Machine-learning estimates, not calculations

SiC (space group P63mc), Fe migration by the interstitial mechanism, 4H, charge +1 | ML-estimated DFT (r2SCAN) | migration barrier 2.35 eV
TiC (space group Fm-3m), Ru migration by the vacancy mechanism, rock-salt, on Ti's site, paired with a vacancy of Ti | ML-estimated DFT (r2SCAN) | migration barrier 5.01 eV
rutile GeO2 (space group P42/mnm), diffusion of interstitial boron, 3+ charge state | estimated DFT (r2SCAN) | migration barrier 0.95 eV
TiO2 (space group P42/mnm), Re migration by the vacancy mechanism, rutile, on Ti's site, paired with a vacancy of Ti, charge -1 | estimated hybrid DFT (HSE06) | migration barrier 2.48 eV